Estimates, from a fitted model

# ML-estimated Debye temperature [K]; ML-estimated formation enthalpy per atom [eV/atom]; ML-estimated volume per atom [Å³]
CaSi12Os4 | 504 -0.37 14.7
GeP2S6 | 204 -0.33 25
SrCu2Sb0.3As1.7 | 229 -0.58 19.5
Ti2Fe | 432 -0.16 14.8
Cu2BaSeO6 | 306 -1.45 13.9
LaTi2Mo2N | 331 -0.66 17.0
Mg7C3 | 726 -0.02 14.2
EuOs4Sn12 | 241 -0.16 22
CaP2SiO8 | 649 -2.94 11.1
GdOs4Sb12 | 263 -0.25 23
V3CoCl | 375 -0.52 14.3
Ta1.03SeIn | 235 -0.49 20
Mg(GaGe)2 | 283 -0.15 20
KW3O9 | 354 -2.22 13.6
Yb8Zr6Nb2O29 | 475 -3.67 12.4
AlBi3Au | 112 -0.06 28
VBi2FeO6 | 293 -1.73 13.1
AlCu2C | 430 -0.01 11.5
Lu2SiCu2 | 289 -0.57 18.0
BaSi2Bi2O8 | 337 -2.49 14.8
tetragonal Ba5Ga4Bi5 (P4nc, no. 104) | 152 -0.77 35
ZrGe4Te12Bi4 | 166 -0.33 30
Nb0.768Ca0.032NiSb | 317 -0.38 18.3
Mg3Ti | 423 0.01 21